# Estimates from a network trained on simulations for known or invented materials (not first-principles results)

ML-r2SCAN run on YHfGa6 intermetallic [P4/mmm] finished: predicted E_gap = 0.00 eV
ML-r2SCAN run on HfCo4O2 [P42/mnm] finished: predicted E_gap = 0.00 eV
ML-r2SCAN run on SeNiPd [Pnma] finished: predicted E_gap = 0.00 eV
ML-r2SCAN+rVV10 run on barium gallium tin phosphide (Ba2GaSnP) [P2_1/m] finished: predicted E_gap = 0.04 eV
ML-r2SCAN run on Sc3Pd2Al4 intermetallic [C2/m] finished: predicted E_gap = 0.00 eV
ML-r2SCAN run on niobium rhodium germanide (Nb4Rh5Ge) [P4/mmm] finished: predicted E_gap = 0.00 eV
ML-r2SCAN run on LaB2O4(OH) [P-1] finished: predicted E_gap = 5.49 eV
ML-r2SCAN run on Zn4Be2MnTi15Mg2 [P-4m2] finished: predicted E_gap = 0.00 eV
ML-r2SCAN run on Ba3Sc2In2 [R-3m] finished: predicted E_gap = 0.00 eV
ML-r2SCAN+rVV10 run on BaAg2Br2Cl2 [P21] finished: predicted E_gap = 2.48 eV
ML-r2SCAN run on aluminum niobium lanthanum oxide (Al4NbLa4O3) [P-3m1] finished: predicted E_gap = 0.00 eV
ML-r2SCANh run on K2CaO2 [C2/m] finished: predicted E_gap = 3.48 eV